La4In2O (I4/mmm), (112) surface
functional: ML-r²SCAN
surface energy γ: 0.81 J/m2

(010)-oriented BiGaBr6 surface (Cm)
functional: ML-r2SCAN+rVV10
surface energy γ: 0.14 J/m2

Th3Mn3Be2V4S9O12 (P-1), at 300 K
functional: ML-r2SCAN+U
isotopically pure lattice thermal conductivity: 2.51 W/mK

ZnCdSe (Zn fraction 0.25)/Cd0.1875Mg0.8125S0.4375Se0.5625 interface on Zn0.125Cd0.875Se(001)
functional: ML-HSE06 + spin-orbit coupling
remark: this method failed a lab check
ΔEc (second layer relative to the first layer): 0.90 eV

CaMg4Te5 (P63/mmc)
functional: ML-r2SCAN+rVV10
hole mass: 0.67 m_e

InGaCrF6 (C2)
functional: ML-r2SCAN+U
hole mass: 27.6 m_e

Ag5O2(PO4)2 (P-1), interstitial O
functional: ML-DD-RSH-CAM
remark: further charges may be stable
E(0/+) - E_VBM: 1.04 eV

Tl2ScSbTe4 (Pm)
functional: ML-r2SCAN+rVV10
E_form: -0.65 eV per atom

LaRhAgSn (P-3m1)
functional: ML-r²SCAN
bulk modulus: 83 GPa

Pnnm FeAs2(101)/F-43m GaN(110) interface
functional: ML-r2SCAN+rVV10
remark: this method failed a lab check
work per unit area to separate the interface into two free surfaces: 1.84 J/m2

melt-quenched amorphous (Hf0.89Te0.11)O2
functional: ML-r²SCAN
remark: a learned potential made the glass
εs: 18.8

Ba2BiInS5 (Cmc21), substitutional Mo impurity at the In site
functional: ML-r2SCAN+rVV10 with HSE06 band edges
remark: further charges may be stable
E(-/0) - E_VBM: 1.95 eV

Be2Mg2ZnTe5 (I-4m2), Mg and Zn on each other's sites, charge: 0
functional: ML-r2SCAN+rVV10
energy cost of swapping two nearby atoms: -0.14 eV

Sm10Mo3SeCl6O20 (R-3m)
functional: ML-HSE
optical dielectric constant: 4.23

(10-1)-oriented As15Te2O16Br15 surface (P1)
functional: ML-r2SCAN+rVV10
surface energy γ: 0.18 J/m2

Sr3AlAs3 (Pnma)
functional: ML-HSE
estimated energy band gap: 1.33 eV

Be(0001) coating on Si3N4(10−10) (β-silicon nitride structure)
functional: ML-r2SCAN+rVV10 with HSE06 band edges
n-type barrier height: 3.36 eV

YGe2 (Cmcm)
functional: ML-r²SCAN
average linear thermal expansivity at T = 300 K: 14.5 10⁻⁶/K

Ba10Cu3Ag2Pd15 (P21/m)
functional: ML-r²SCAN
plasma frequency ωp: 2.18 eV

Sr6La7 (R-3m)
functional: ML-r²SCAN
G-modulus: 10.6 GPa

(102)-oriented SbOCl surface (P21), from the bulk band edges
functional: ML-r2SCAN+rVV10
E_vac − E_VBM: 6.59 eV

Ni(111)/ML SnS
functional: ML-r2SCAN+rVV10 with HSE06 band edges
remark: this method failed a lab check
n-type barrier height: 0.77 eV

BeZn2N2 (P-3m1), interstitial Zn
functional: ML-DD-RSH-CAM
remark: further charges may be stable
E(0/+) - E_VBM: 1.81 eV

Hg3GeO2F6 (P-3m1)
functional: ML-r2SCAN+rVV10
hole mass: 3.6 m_e